crystal & symmetry & system & theory & remark & result \\
\hline
Y3Au2 on AlGaN2(0001) & - & - & ML-r2SCAN with HSE06 band edges & this method failed a lab check & electron barrier 1.2 eV \\
silver tetrachlorogallate & No. 82 & - & ML-r2SCAN+rVV10 & - & mean electron effective mass 0.5 electron masses \\
Nb$_5$Si$_3$/InAlAs$_2$(110) & - & - & ML-DFT-r2SCAN & - & interface energy 1.3 J/m² \\
C1 Mn3 V1 & No. 123 & - & ML-DFT-r2SCAN & without LO-TO splitting & highest zone-center phonon frequency 679 cm⁻¹ \\
ordered Mg$_{0.5}$Zn$_{0.5}$Te & No. 160 & (11$\bar{2}$0)-oriented surface & ML-r2SCAN+rVV10 & - & ionization potential 5.7 eV \\
ordered Sc$_{0.125}$Ga$_{0.875}$N & No. 8 & Si on the Ga site & ML-r2SCAN with HSE06 band edges & further charges may be stable & transition level above valence band (+1/0) 3.4 eV \\
ordered In$_{1.75}$Ga$_{0.25}$S$_3$ & No. 15 & - & ML-DFT-r2SCAN & - & mean linear thermal expansion at 300 K 11 ppm/K \\
Dy2 Hf2 Sc1 W6 Zn1 & No. 107 & - & ML-DFT-r2SCAN & - & plasma energy in r2SCAN 3.7 eV \\
CsErP2O7 & P21/c & - & ML-r2SCAN+rVV10 & - & formation energy -3.0 eV per atom \\
Na/β-Ga$_2$O$_3$(010) & - & - & ML-DFT-r2SCAN & - & interface energy -0.4 J/m² \\
Cu2 O9 Ru1 Sr3 & No. 164 & - & ML-DFT-HSE06 & - & estimated band gap 0.0 eV \\
Fe4 P1 Pr1 & No. 191 & Fe vacancy hopping, path: the easiest & ML-r2SCAN on a learned potential's paths & - & migration barrier 1.1 eV \\